# ML estimates for known or invented materials

We ran ML-r2SCAN+rVV10 on Ba3InSb3 [Pnma] and found that its average lattice thermal conductivity κL at 300 K without isotope scattering (Boltzmann transport equation, r2SCAN) is 1.09 W/m-K. We ran ML-HSE06+SOC on Al0.375Ga0.625As0.6875P0.3125/GaAs on InP(001) (remark: this method failed a lab check) and found that its valence band lineup (first layer measured from the second layer) is -0.26 eV. We ran ML-r2SCAN on the IrSi/GaAs(110) interface and found that its specific interface energy γi is 1.35 J/m2. We ran ML-r2SCAN+rVV10 on Sn(100)/1L HfS2 and found that its unrelaxed work of separation W_sep is 0.40 J/m2. We ran ML-r2SCAN+rVV10 with HSE06 band edges on a zinc interstitial defect (Zn_{i}) in ScLa3Te6 [Pnnm] (optimal growth conditions for forming the defect) (remark: further charges may be stable) and found that its formation energy ΔEf with the Fermi level at the center of the bandgap is 1.03 eV. When Cd2YNaS4 [P-3m1] is calculated with ML-r2SCAN, the electronic contribution to the dielectric constant is 5.19. We ran ML-r2SCAN on the (021) face of TiSi2O6 [C2/m] (from the bulk band edges) and found that its valence band maximum below the vacuum level is 8.78 eV. We ran ML-r2SCAN+rVV10 on a-Te0.6In0.4 (remark: a learned potential made the glass) and found that its density is 5.71 g/cm3.